Values estimated by a neural network for known or invented materials (not calculations):

[ML-r2SCANh] monoclinic Ag2BiTi2TaO3F12 in Cc (remark: without LO-TO splitting): highest Γ-point phonon frequency = 953 1/cm
[ML-r2SCAN+rVV10] cubic PrPd3S4 in Pm-3n (remark: without LO-TO splitting): highest Γ-point phonon frequency = 358 1/cm
[ML-DFT (r2SCAN)] Sc2RuAl3 in P63/mmc (remark: without LO-TO splitting): highest Γ-point phonon frequency = 412 1/cm
[ML-DFT (r2SCAN)] cubic ZnSc2O4 in Fd-3m (remark: without LO-TO splitting): highest Γ-point phonon frequency = 642 1/cm
[ML-DFT (r2SCAN)] Cu2ZnGeS4 in Pc (remark: without LO-TO splitting): highest Γ-point phonon frequency = 381 1/cm
[ML-r2SCAN+U+rVV10] monoclinic CaFe2Br8 in C2/m (remark: without LO-TO splitting): highest Γ-point phonon frequency = 313 1/cm
[ML-DFT (r2SCAN)] Mg6HgTe4S3 in I-4 (remark: without LO-TO splitting): highest Γ-point phonon frequency = 335 1/cm
[ML-DFT (r2SCAN)] cubic Ba2AlIrO6 in Fm-3m (remark: without LO-TO splitting): highest Γ-point phonon frequency = 730 1/cm
[ML-DFT (r2SCAN)] orthorhombic barium chlorate (Ba(ClO3)2) in Fdd2 (remark: without LO-TO splitting): highest Γ-point phonon frequency = 1048 1/cm
[ML-DFT (r2SCAN)] HfW2O8 in P213 (remark: without LO-TO splitting): highest Γ-point phonon frequency = 1061 1/cm
[ML-DFT (r2SCAN)] triclinic CsY5Mg4W2O18 in P-1 (remark: without LO-TO splitting): highest Γ-point phonon frequency = 812 1/cm
[ML-r2SCAN+rVV10] orthorhombic caesium trifluoride (CsF3) in Pnma (remark: without LO-TO splitting): highest Γ-point phonon frequency = 562 1/cm